Estimated by a model fitted to DFT

Formula & Method & Remark & Work of separation [J/m²] \\
\hline
Cu(001) on B-ended ReB2(0001) (rhenium diboride structure) & estimated r2SCAN+rVV10 & this method has passed no lab check, and failed one on pairs that react & 2.94 \\
I4/mmm Sr4As2O(001) with a Fm-3m Fe3Si(111) overlayer & estimated r2SCAN+rVV10 & this method failed a lab check: work of separation & 1.66 \\
I-42d CdGeAs2(100) with an I4/mmm TiGa3(112) overlayer & estimated r2SCAN+rVV10 & this method failed a lab check: work of separation & 1.29 \\
Fdd2 Sr3As4(010) with a P63/mmc Tm(0001) overlayer & estimated r2SCAN+rVV10 & this method failed a lab check: work of separation & 1.94 \\
Fm-3m ScS(100) with a Pm-3m YAg(111) overlayer & estimated r2SCAN+rVV10 & - & 1.17 \\
P4/nmm SmSF(001) with a Fm-3m Cu(100) overlayer & estimated r2SCAN+rVV10 & this method failed a lab check: work of separation & 1.31 \\
Pnma Nb2C(201) with a C2/m CoGe(110) overlayer & estimated r2SCAN+rVV10 & - & 4.24 \\
P21/c Ag2SiS3(001) with a R-3m PdCoO2(01-12) overlayer & estimated r2SCAN+rVV10 & this method failed a lab check: work of separation & 0.64 \\
I-42d CuAlTe2(001) with a Pm-3m SrHg(100) overlayer & estimated r2SCAN+rVV10 & this method failed a lab check: work of separation & 1.44 \\
P63/mmc BN(0001) on Fddd Sc2Se3(001) & estimated r2SCAN+rVV10 & - & 0.28 \\
I-42m Cu2ZnGeSe4(101) with a Fm-3m Au(111) overlayer & estimated r2SCAN+rVV10 & this method failed a lab check: work of separation & 1.2 \\
F-43m ZnTe(110) on Pa-3 SrN2O6(110) & estimated r2SCAN+rVV10 & - & 0.25 \\